Estimates, from a fitted model

# ML-estimated band gap [eV]; ML-estimated bulk modulus [gigapascals]; ML-estimated thermal conductivity λ [W/(m K)]
P3Fe2 0.11 168 12.2
MnNb7HF17 1.96 72 1.97
Bi2Se2O7 3.49 54 1.25
CoTl2Ga2S5 2.01 37.0 1.05
KRuTe0.04O3.96 0.92 21.4 1.91
NaSmSiSe4 2.56 30.9 0.97
BiSCl0.8I0.2 1.77 29.2 0.78
Gd0.2Y0.8NO4 (space group Pcca) 4.58 81 2.95
MoO4 2.64 19.3 3.25
Ta3.8Nb0.2Te9I4O 0.39 28.7 0.88
Tl2InGaS0.03Te3.97 0.90 21.2 0.442
GdAgTe2 (space group P-421m) 1.12 44.2 0.92
K6CuTe2O10 2.46 51 1.93
LaMg3Sb2.85As0.15 0.49 43.2 2.27
Cu0.99Mg0.01O 1.44 116 6.6
Tb2ZnAs2O9 4.78 121 2.66
Ho2PtS5 1.31 87 2.40
BaBPbN3 1.95 68 3.16
NaNb3(TbO3)4 2.55 158 1.58
Rb0.5Cs0.5K2Sb 1.09 15.3 0.55
Ho2MnS4 2.47 74 2.74
RbTbFeSe3 1.03 29.2 1.11
Nb0.03Ti0.97S2 0.73 45.3 5.4
SrFeSeO 1.53 61 2.64